Estimates, from a fitted model

# ML-estimated formation energy [eV per atom]; ML-estimated melting temperature [K]; ML-estimated thermal conductivity [W/(m K)]; ML-estimated Debye temperature Θ_D [K]
NaSbBr$_4$O$_{12}$ -0.35 550 1.34 231
Rb$_2$TiPBr$_{11}$ -1.17 490 0.442 118
I-4m2 CsMgO -1.57 1100 2.51 183
CaZrAlO4F -3.70 2100 3.70 565
Ca3Sb -0.77 1600 1.88 266
R$\bar{3}$ La$_6$TeO$_{12}$ -3.37 2400 2.54 391
rubidium sodium lutetium chloride (Rb$_2$NaLuCl$_6$) -2.44 1100 0.99 197
ordered Hg$_{0.2}$Mg$_{0.8}$Se -1.19 1400 1.65 215